cubic LuS (100)/orthorhombic K₂Se₃ (010) by ML-r²SCAN+rVV10 with HSE06 band edges (remark: this method failed a lab check) -> electron barrier height 0.21 eV
Mn₂ScSi₂ (105) surface in I4/mmm by ML-PBEsol -> γ_surf 2.17 J/m^2
SnCaS₃ in Pnma, Ca self-interstitial (Caᵢ), growth conditions giving the lowest defect formation energy by ML-r²SCAN with HSE06 band edges (remark: further charges may be stable) -> formation energy ΔE_f with the Fermi level at the center of the bandgap 2.24 eV
I4/mcm CoSn2(110) on Fm-3m ThSe(100) by ML-r²SCAN+rVV10 (remark: this method failed a lab check) -> work of separation 1.54 J/m^2
monolayer SnS₂ contacted by Zn (0001) by ML-r²SCAN+rVV10 -> unrelaxed work of adhesion 0.52 J/m^2
Fe(110) on Li2CO3(001) (zabuyelite structure) by ML-r²SCAN+rVV10 with HSE06 band edges -> electron barrier height 3.53 eV
RbHgNO₃Br₂ in P6₃/mmc by ML-r²SCAN+rVV10 -> m_e* 1.03 m0
amorphous Si83Al17 oxynitride with 49% N by ML-r2SCAN (remark: a learned potential made the glass) -> total dielectric constant (electronic + ionic) 6.85
KAuF3 in Pm-3m by ML-r2SCAN -> shear modulus μ 17.7 GPa
bilayer Ta4Co2PdSe12 by ML-r²SCAN+rVV10 (remark: this method failed a lab check) -> work of separation 0.340 J/m^2
CrGeMoO₆ in P4̄2₁m, V(O) migration, ion charge: -2, path: the easiest by ML-r²SCAN on a learned potential's paths -> E_mig 1.16 eV
CuTi₂Sc₂O₇ in P4/ncc, interstitial O (Oᵢ) diffusion, ion charge: -2, path: the easiest by ML-r²SCAN on a learned potential's paths -> E_mig 0.54 eV
In0.375Al0.625Sb/InSb on InSb(110) by ML-HSE06 + spin-orbit coupling (remark: this method failed a lab check) -> valence band lineup (first layer measured from the second layer) -0.13 eV
Mn2Sn3O8 in C2/m by ML-r²SCAN+U and HSE06 -> static dielectric constant 9.7
Re₂W₃B₄C₃ (112̄2) surface in P3m1 by ML-RPBE -> nitrogen adsorption energy calculated with the RPBE functional -1.25 eV
amorphous 46Al₂O₃·33.6TiO₂·20.4HfO₂ by ML-r²SCAN+rVV10 (remark: a learned potential made the glass) -> E 152 GPa
Au₂KCsBr₆ (133) surface in Cmmm by ML-r2SCAN -> workfunction 5.62 eV
BaHf₄As₆O₂₄ (213̄1) surface in R3̄, from the bulk band edges by ML-HSE06 -> E_vac − E_VBM 8.76 eV
SnRb₅SbP₂ in Pnma by ML-HSE06 -> predicted band-gap energy 1.33 eV
Mg₃Hf on an amorphous ZrO₂ substrate by ML-r2SCAN (remark: a learned potential made the glass) -> unrelaxed W_sep 2.12 J/m^2
AgTh in Cmcm by ML-r2SCAN -> resistivity ρ at 300 K 41.7 μΩ-cm
Mo₅Se₄ in C2/m, (Se_Mo + Mo_Se) defect complex, charge: 0 by ML-r2SCAN -> E_f (close antisite pair) 4.75 eV
Ti₂CrNa₃S₆ (001) surface in C2/m by ML-RPBE -> nitrogen adsorption energy calculated with the RPBE functional 1.38 eV
monolayer Bi₂Te₃ contacted by Au (111) by ML-r²SCAN+rVV10 with HSE06 band edges (remark: this method failed a lab check) -> electron barrier height -0.60 eV